Neural-network predictions (not simulated directly).

Calculations on GaBeAsS (space group Pmn21) with ML-r²SCAN+rVV10 yield a net magnetic moment of 0.00 μB per atom.

With ML-r2SCAN meta-GGA, we obtain for Au11PdCa (space group C2/m) a transverse sound speed of 1.16 km/s.

With ML-r2SCAN meta-GGA, we obtain for AlPdCuY (space group F-43m) an interband ε2 (1 eV) of 28.

Calculations on Ta7Ru6 (space group R-3m) with ML-r2SCAN meta-GGA yield an isochoric specific heat at 298 K of 0.17 J/(g K).

With ML-r2SCAN meta-GGA, we obtain for ZrGaNiSe3 (space group Cmcm) a states at Fermi level of 0.32 per eV per atom.

Calculations on Au10LaTe (space group Pmmm) with ML-r2SCAN meta-GGA yield a reflectance (650 nm) of 58 %.

With ML-r2SCAN meta-GGA, we obtain for a Va_{C}^{×} center in Zr2HfErC4 (space group P6/m) (remark: 4f moments left out) a change of the net moment by a vacancy of 0.00 μB.

With ML-r2SCAN meta-GGA, we obtain for Ga3Cu2RhZr2Hf (space group Amm2) a reflectance (dip in reflectance) of 45 %.

Calculations on GdK3F6 (space group P21/c) with ML-r2SCAN meta-GGA yield a vibrational free energy (298 K) of -22 meV/atom.

With ML-r2SCAN meta-GGA, we obtain for BiPdCu2 (space group P4/mmm) an interband ε2 (1.25 eV) of 32.

With ML-r²SCAN+rVV10 shifted to the HSE06 gap, we obtain for PuNpRb2Se4 (space group P2/m) a direct absorption at 589 nm of 9 per μm.

With ML-r²SCAN+rVV10, we obtain for Zn4Te3Cl2 (space group P21) a cohesive energy of 2.6 eV/atom.

With ML-r2SCAN meta-GGA, we obtain for Rh7Ba6 (space group R-3m) a net magnetic moment of 0.00 μB per atom.

Calculations on PtZr4Si4 (space group P4mm) with ML-r2SCAN meta-GGA yield an elastic constant (C66) of 112 GPa.

With ML-r2SCAN meta-GGA, we obtain for Cu3Zn9Mn2Mg6La20 (space group P63/mmc) a transverse sound speed of 1.9 km/s.

With ML-r2SCAN meta-GGA, we obtain for Nb4GeSb2 (space group I4/mcm) a reflectance (450 nm) of 49 %.

Calculations on SrZnSe2O8 (space group R-3) (at a temperature of 300 K) with ML-r2SCAN meta-GGA yield a four phonon percent of heat carrying phonons scattering of 17.

With ML-r²SCAN+U shifted to the HSE06 gap, we obtain for RhCo3P4O16 (space group Pm) a birefringence at long wavelengths of 0.23.

Calculations on La3AlSi2Ni6 (space group R-3m) with ML-r2SCAN meta-GGA yield an elastic constant (C12) of 76 GPa.

With ML-r²SCAN+U, we obtain for Ca2Be3O6 (space group P213) a gap slope with pressure of 18 meV/GPa.

With ML-r2SCAN meta-GGA, we obtain for BaPtI6 (space group R-3) (at 300 K) a tunnelling percent of conductivity of 18.

With ML-r2SCAN meta-GGA, we obtain for Pd5Ni15In3ZnSr4 (space group Pmmn) a width of hyperbolic range of 0.00 eV.

With ML-r2SCAN meta-GGA, we obtain for PbSeS (space group Fdd2) a hole mass (along c) of 0.7 m_e.

Calculations on VMgBaF6 (space group C2/c) with ML-r²SCAN+U yield a largest atomic moment of 2.3 μB.

Calculations on Bi3CuB4As2O4 (space group R-3m) with ML-r²SCAN+rVV10 yield a Debye temperature of 271 K.

Calculations on La2Ca3Ga4Al (space group P-4m2) with ML-r2SCAN meta-GGA yield a bulk over shear modulus of 1.7.

With ML-r2SCAN meta-GGA, we obtain for AlGa4Au3Y2 (space group P-4m2) a daylight through a 10 nm film of 23 %.

With ML-r²SCAN+rVV10, we obtain for rhombohedral AlF3(0001)/hexagonal CuI(10-10) an interface dipole of 1.7 eV.

Calculations on Pt2OsAu (space group P4/mmm) with ML-r2SCAN meta-GGA yield a resistivity times mean free path along worst axis of 10 ×10⁻¹⁶ Ω m².

Calculations on Ti2MgSc8 (space group C2/m) with ML-r2SCAN meta-GGA yield an elastic constant (C11) of 93 GPa.

With ML-r2SCAN meta-GGA, we obtain for a Va_{Bi}^{×} center in AgBi2La6 (space group Immm) (Bi-rich conditions) a unrelaxed formation energy of 3.7 eV.

Calculations on LaY4Te3 (space group Cmmm) with ML-r²SCAN+rVV10 yield a permittivity at 633 nm (ε2) of 9.